Estimates, from a fitted model

Columns: ML-estimated band-gap energy [eV]; ML-estimated formation energy [eV/at.]; ML-estimated temperature of fusion [kelvin]
HRh0.75Cr0.25O2 | 1.9 -1.2 1308
Zr0.09W0.91Se2 | 1.4 -0.66 1611
Cu0.04Li1.96PS3 | 3.1 -1.0 956
Na3Si2As5S18 | 2.5 -0.48 677
Ag6AsS5Br | 1.4 -0.19 899
Ba2Te0.85W0.15O | 2.4 -2.4 1726
MgZnGe2As4 | 1.3 -0.27 1069
Ga1.99Ag0.03Se2.97 | 2.2 -0.8 1264
Cs2BaGe3Se8 | 2.3 -1.0 970
CuInP2Se5.25S0.75 | 1.6 -0.32 901
In2S2.28Se0.72 | 2.0 -0.72 1216
RbGa5Te6 | 1.5 -0.60 979
Cd0.99Zn0.01In2Te4 (I-4, tetragonal) | 1.3 -0.44 1048
Ca4Se3O4 (Amm2, orthorhombic) | 2.2 -2.2 1321
MgNiKCl5 | 3.3 -1.8 908
Si2H6S0.95O0.05 | 5.5 -0.11 299
Sr0.1Ca0.9Tl2O4 | 2.2 -1.6 1483
W0.9Ir0.1Se2 | 1.2 -0.55 1541
CeYGeS5 | 2.1 -1.7 1614
Na2Nb4S4O19 | 3.5 -2.1 1075
Ce0.5Bi1.5Te3 | 0.19 -0.53 1091
SmSbTe2O | 0.56 -1.5 1239
Na0.3Tl0.7SmP2S6 | 2.6 -1.0 1083
copper strontium tin selenide (SrCu2SnSe4) | 1.6 -0.8 1094